| compound | symmetry | functional | result |
|---|---|---|---|
| calomel (mercurous chloride) | - | ML-r2SCAN+rVV10 | effective mass of holes 1.01 m0 |
| hydrogen peroxide | #13 | ML-r2SCAN meta-GGA | αV/3 at 300 K 18.8 ppm/°C |